Surrogate-model predictions

estimated r²SCAN+rVV10 gives Sc(0001) on Ta-ended Ta2N(10−11) (ε-Fe2N structure) (remark: this method has passed no lab check, and failed one on pairs that react) an interfacial cleavage energy of 3.99 J/m².
estimated r²SCAN+rVV10 gives LaPb3(100) on top of TiSi(110) a work of separation (WoS) of 1.75 J/m².
estimated r²SCAN+rVV10 predicts that TbHg(100) on top of Pm(0001) has a work of separation (WoS) of 2.35 J/m².
estimated r²SCAN+rVV10 gives LaFeO3(100) on top of tetragonal BaTiO3(110) a work of separation (WoS) of 2.86 J/m².
estimated r²SCAN+rVV10 gives Ti6Ge5(011) on top of RbLuS2(10-14) (remark: this method failed a lab check: work of separation) a work of separation (WoS) of 1.2 J/m².
estimated r²SCAN+rVV10 gives ScAl3(110) on top of Li2Te(111) (remark: this method failed a lab check: work of separation) a work of separation (WoS) of 0.71 J/m².
estimated r²SCAN+rVV10 predicts that Pr(0001) on top of Pd7Se2(001) has a work of separation (WoS) of 3.41 J/m².
estimated r²SCAN+rVV10 gives the Ta(110)/GaPO4(01−12) interface (remark: this method failed a lab check: a work of adhesion's change between two substrates) an interfacial cleavage energy of 2.31 J/m².